These calculated values have been blurred a little, so none is exact.

For RuAl2 (101) grown on AlGaN2 (100) [wurtzite (11-20)], the valence offset (film less substrate) expected from approximate r2SCAN+rVV10 with HSE06 band edges is 2.5 eV.
For the valence offset (film less substrate) of Sm2O2S (0001) grown on La2SiO5 (100) (remark: 4f levels left out), approximate r2SCAN+rVV10 with HSE06 band edges yields 1.62 eV.
Next is P-4m2 Si3Ge(112) [diamond structure (110)] on P3121 GeO2(10-10), where approximate r2SCAN+rVV10 with HSE06 band edges puts the valence offset (film less substrate) at about 3.3 eV.
When Sb2Te3 (0001) grown on Rb2Se (111) is treated with approximate r2SCAN+rVV10 with HSE06 band edges, the valence offset (film less substrate) is 0.22 eV.
The approximate r2SCAN+rVV10 with HSE06 band edges valence offset (film less substrate) for HfSe3 (001) grown on BaCO3 (101) is 0.77 eV.
Next is cubic C (100) grown on Tl2O (0001), where approximate r2SCAN+rVV10 with HSE06 band edges puts the valence offset (film less substrate) at -0.31 eV.
For Cmc21 Bi2SiO5(100) on F-43m ZnS(100), the valence offset (film less substrate) expected from approximate r2SCAN+rVV10 with HSE06 band edges is about -1.58 eV.
The approximate r2SCAN+rVV10 with HSE06 band edges functional places the valence offset (film less substrate) for ZnGeAs2 (101) grown on hexagonal MoS2 (0001) at about 0.50 eV.
The table lists the approximate r2SCAN+rVV10 with HSE06 band edges valence offset (film less substrate) for InAs (111)A grown on Ag2BaS2 (0001) as 0.6 eV.
The valence offset (film less substrate) for orthorhombic BaTiO3 (100) grown on HfPdSn (100), according to approximate r2SCAN+rVV10 with HSE06 band edges, is about -3.6 eV.
